{"compound": "luzonite-type Ga3InAs4", "system": "cerium-on-indium substitution", "method": "ML-r²SCAN+rVV10 with HSE06 band edges", "remark": "further charges may be stable", "(0/+) level relative to the valence band maximum [eV]": 0.19}
{"compound": "Mg2SnSiAs4", "space_group": "I-4", "system": "Sb on Sn's site", "method": "ML-r²SCAN+rVV10 with HSE06 band edges", "remark": "further charges may be stable", "(0/+) level relative to the valence band maximum [eV]": 1.38}
{"compound": "magnesium tantalate (MgTa2O6)", "space_group": "Pbcn, no. 60", "system": "barium-on-magnesium substitution", "method": "ML-hybrid DFT (HSE06)", "remark": "further charges may be stable", "(0/+) level relative to the valence band maximum [eV]": 1.21}
{"compound": "SrIn2S4", "space_group": "Fddd", "system": "Zr on In's site", "method": "ML-r²SCAN+rVV10 with HSE06 band edges", "remark": "further charges may be stable", "(0/+) level relative to the valence band maximum [eV]": 2.66}